# Neural-network predictions for real and hypothetical materials

crystal & symmetry & theory & interband ε2 (1.25 eV) \\
\hline
Mg2TiIn4 & Cmmm & ML-r²SCAN & 38.7 \\
Y$_2$Mg$_{29}$Sc$_2$GaCo & P2$_1$, monoclinic & ML-r²SCAN & 45.2 \\